Machine-learning estimates, not calculations

{"formula": "cubic cuprous oxide (Cu2O)", "sg": "#224", "case": "(Ti_Cu + Na_Cu) complex", "xc": "surrogate HSE06", "E_b (neutral pair from neutral constituents, isolated defects minus complex) [eV]": 0.17}
{"formula": "silicon (Si)", "case": "(N_i + Al_Si) complex", "xc": "surrogate HSE06", "E_b (Al_Si′ + N_i• → (Al_Si-N_i)×, isolated defects minus complex) [eV]": 1.15}
{"formula": "polar orthorhombic hafnium oxide", "sg": "#29", "case": "(Zr_Hf + As_Hf) complex", "xc": "surrogate HSE06", "E_b (neutral pair from neutral constituents, isolated defects minus complex) [eV]": 0.05}
{"formula": "quartz (silica)", "sg": "#154", "case": "(O_i + Zn_Si) complex", "xc": "estimated HSE06", "E_b (Zn_Si′′ + O_i′′ → (Zn_Si-O_i)′′′′, isolated defects minus complex) [eV]": -2.33}
{"formula": "gallium phosphide (GaP)", "case": "(Sn_Ga + Al_Ga) complex", "xc": "estimated HSE06", "E_b (p-type limit, E_F = E_v, isolated defects minus complex) [eV]": 0.02}
{"formula": "wurtzite AlN", "sg": "P63mc", "case": "B on Al's site next to P on N's site", "xc": "surrogate HSE06", "E_b (neutral pair from neutral constituents, isolated defects minus complex) [eV]": 1.08}
{"formula": "rhombohedral lanthanum aluminate", "sg": "#167", "case": "(Sc_Al + Fe_Al) complex", "xc": "estimated HSE06", "E_b (Fe_Al•• + Sc_Al× → (Fe_Al-Sc_Al)••, isolated defects minus complex) [eV]": 0.11}
{"formula": "molybdenite (molybdenum disulfide)", "sg": "#194", "case": "(Nb_Mo + Ag_Mo) complex", "xc": "ML-predicted HSE06", "E_b (neutral pair from neutral constituents, isolated defects minus complex) [eV]": 0.31}
{"formula": "rutile germanium dioxide", "sg": "#136", "case": "interstitial vanadium next to an O monovacancy", "xc": "surrogate HSE06", "E_b (p-type limit, E_F = E_v, isolated defects minus complex) [eV]": -1.51}
{"formula": "zinc-blende SiGe", "case": "(V_Ge + N_Si) complex, ordered mixed crystal", "xc": "ML-HSE06", "E_b (N_Si× + V_Ge× → (N_Si-V_Ge)×, isolated defects minus complex) [eV]": 1.68}
{"formula": "2H-WSe2", "sg": "P63/mmc", "case": "Ga on Se's site next to interstitial H", "xc": "ML-estimated HSE06", "E_b (Ga_Se′ + H_i• → (Ga_Se-H_i)×, isolated defects minus complex) [eV]": 1.17}
{"formula": "bixbyite scandium oxide", "case": "(Ni_i + Ni_i) complex", "xc": "ML-predicted HSE06", "E_b (Ni_i• + Ni_i•• → (Ni_i-Ni_i)•••, isolated defects minus complex) [eV]": -0.38}
{"formula": "CuAu-I ordered InGaAs2", "sg": "P-4m2", "case": "interstitial Cl next to interstitial Co, an ordered alloy", "xc": "surrogate HSE06", "E_b (E_F = E_v + E_g/2, isolated defects minus complex) [eV]": 0.49}
{"formula": "cubic Y2O3", "sg": "Ia-3", "case": "interstitial O next to interstitial vanadium (V, which isn't a vacancy)", "xc": "estimated HSE06", "E_b (O_i′′ + vanadium_i• → (O_i-vanadium_i)′, isolated defects minus complex) [eV]": 0.82}
{"formula": "4H-silicon carbide", "case": "(Sn_Si + Ag_C) complex", "xc": "surrogate HSE06", "E_b (Ag_C• + Sn_Si× → (Ag_C-Sn_Si)•, isolated defects minus complex) [eV]": 0.3}
{"formula": "anatase TiO2", "sg": "I41/amd", "case": "Sr on Ti's site next to interstitial O", "xc": "estimated HSE06", "E_b (Sr_Ti′′ + O_i′′ → (Sr_Ti-O_i)′′′′, isolated defects minus complex) [eV]": 0.34}
{"formula": "zinc oxide (ZnO)", "case": "(V_Zn + I_O) complex", "xc": "estimated HSE06", "E_b (neutral pair from neutral constituents, isolated defects minus complex) [eV]": 4.9}
{"formula": "bixbyite In2O3", "sg": "Ia-3", "case": "Mo on In's site next to Re on In's site", "xc": "surrogate HSE06", "E_b (n-type limit, E_F = E_c, isolated defects minus complex) [eV]": 0.04}
{"formula": "gallium antimonide (GaSb)", "case": "(Li_i + As_Ga) complex", "xc": "ML-predicted HSE06", "E_b (As_Ga× + Li_i• + 2 e⁻ → (As_Ga-Li_i)′, isolated defects minus complex) [eV]": 0.31}
{"formula": "monoclinic zirconia", "sg": "#14", "case": "(Co_i + P_Zr) complex", "xc": "ML-HSE06", "E_b (P_Zr′′′ + Co_i× → (P_Zr-Co_i)′′′, isolated defects minus complex) [eV]": 1.8}
{"formula": "gallium nitride (GaN)", "case": "(Y_Ga + Sn_Ga) complex", "xc": "ML-predicted HSE06", "E_b (neutral pair from neutral constituents, isolated defects minus complex) [eV]": -0.03}
{"formula": "monoclinic HZO (HfZrO4)", "sg": "#7", "case": "(Si_Zr + Sb_Hf) complex, ordered mixed crystal", "xc": "ML-HSE06", "E_b (Sb_Hf′ + Si_Zr× → (Sb_Hf-Si_Zr)′, isolated defects minus complex) [eV]": 0.48}
{"formula": "sapphire (alumina)", "case": "(Ta_Al + Ge_Al) complex", "xc": "ML-HSE06", "E_b (neutral pair from neutral constituents, isolated defects minus complex) [eV]": 2.03}
{"formula": "zinc-blende InP", "sg": "F-43m", "case": "As on In's site next to Zn on In's site", "xc": "ML-predicted HSE06", "E_b (neutral pair from neutral constituents, isolated defects minus complex) [eV]": 1.24}